Estimated by a model fitted to DFT

Within ML-predicted HSE, the Cd-Sn pair (Cd_Hf–Sn_Hf) in monoclinic HfO2 in P2_1/c (remark: shallow levels aren't counted) is found to have a (2-/4-) thermodynamic transition level above the valence band edge of 4.86 eV. Vacancy-assisted diffusion of substitutional Ge on B sites in cubic BAs in F-43m (zinc-blende, doubly positive) was studied in ML-estimated HSE, where its migration barrier equals 4.28 eV. Within ML-estimated HSE, the vacancy-C pair (Va_O–C_i) in quartz (SiO2) in P3_221 (remark: shallow levels aren't counted) is found to have a (3+/2+) thermodynamic transition level above the valence band edge of 0.09 eV. Within ML-predicted HSE, Au on Si's site next to Pd on Si's site in 4H-SiC in P63mc (remark: shallow levels aren't counted) is found to have a (0/-) thermodynamic transition level above the valence band edge of 0.89 eV. Ti_i migration in hexagonal ZnO in P6_3mc (wurtzite, net charge +4) was studied in ML-r²SCAN, where its migration barrier equals 1.44 eV. Within estimated HSE, the Cl-F pair (Cl_S–F_i) in molybdenite (MoS2) in P6_3/mmc is found to have an association energy (positive = bound) for (Cl_S–F_i)[-] formed from Cl_S[0] + F_i[-] of 0.26 eV. The Al-Zn pair (Al_Zr–Zn_Si) in zircon-type ZrSiO4 was studied in surrogate HSE (remark: shallow levels aren't counted), where its (+/0) thermodynamic transition level above the valence band edge equals 0.44 eV. A Cd-vacancy complex (Cd_Si–Va_Si) in diamond cubic Si was studied in surrogate HSE, where its association energy (positive = bound) for (Cd_Si–Va_Si)[2-] formed from Cd_Si[-] + Va_Si[-] equals 2.42 eV. The Be-Sr pair (Be_Zr–Sr_Hf) in monoclinic HfZrO4 in Pc (an ordered alloy) was studied in estimated HSE, where its association energy (positive = bound) for (Be_Zr–Sr_Hf)[4-] formed from Be_Zr[2-] + Sr_Hf[2-] equals -0.05 eV. The Hf-Ta pair (Hf_Ga–Ta_Ga) in α-GaN was studied in estimated HSE (remark: shallow levels aren't counted), where its (3+/2+) thermodynamic transition level above the valence band edge equals 1.95 eV. Within ML-estimated HSE, the Fe-Li pair (Fe_Al–Li_Al) in wurtzite AlN in P6_3mc is found to have an association energy (positive = bound) for (Fe_Al–Li_Al)[-] formed from Fe_Al[0] + Li_Al[-] of 0.36 eV. Ba on Al's site next to N on O's site in theta-Al2O3 in C2/m was studied in ML-HSE, where its association energy (positive = bound) for (Ba_Al–N_O)[+] formed from Ba_Al[0] + N_O[+] equals 1.79 eV.